Rough figures, taken from calculations and perturbed at random.

The conduction band offset Ec(ZrSSe) − Ec(PdSe2) obtained with approximate r²SCAN+rVV10 with HSE06 band edges for a ZrSSe/PdSe2 heterobilayer is about -1.2 eV.
What does approximate HSE06 give for the binding energy (neutral pair from neutral constituents, energy released on pairing) of the Be_Ga–O_As pair in ZB gallium arsenide? 2.1 eV.
For the ΔE_seg (bulk Si → interface) for O_i at the Ge/Si(001) heterointerface (impurity sheet density 1.69×10¹⁴ cm⁻²) (remark: a nearly equal site gives another shift), the approximate r2SCAN value is -0.04 eV.
Turning to the second structure of the Σ = 5 (310) boundary in copper with O occupying interstice 2 and S replacing the tightly packed Cu atom, the approximate r2SCAN E_seg per defect amounts to -1.2 eV.
Note on Ir(001) on NaF(001) (rock salt structure): n-type Schottky barrier with approximate r²SCAN+rVV10 with HSE06 band edges is about 5.06 eV.
For SnS2 monolayer/TiS2, the approximate r²SCAN+rVV10 rigid work of separation is 0.36 J/m².
The approximate r2SCAN result for the minimum energy found with respect to the nearest pair for charge +1 and defect–defect distance 3.61 Å of Ga on Zr's site next to a vacancy of O in monoclinic ZrO2 (P21/c) is about 1.03 eV.
In approximate r2SCAN, the minimum energy found with respect to the nearest pair for charge +2 and defect–defect distance 5.67 Å associated with O on As's site next to Se on As's site in zinc-blende GaAs (F-43m) is 0.27 eV.
